* ZnCo on amorphous Al2O3: ML-r²SCAN (remark: a learned potential made the glass; this method failed a lab check) effective work function 3.79 eV
* monoclinic ErTiO3Br (C2/m, #12): ML-HSE06 electronic permittivity 4.22
* (111)-oriented cubic ZrHfO4 surface (P213, #198): an ML model of the study of adsorption in HSE06 (starting from r2SCAN's structures) adsorption energy of OH by HSE06 1.57 eV
* LaxY1−xScO3 (x = 0.5)–LaGaO3 heterointerface grown on Ba0.5Ca0.5TiO3(001): an ML model of a dielectric-dependent hybrid + spin-orbit coupling (remark: this method failed a lab check) hole barrier from the first layer into the second 0.09 eV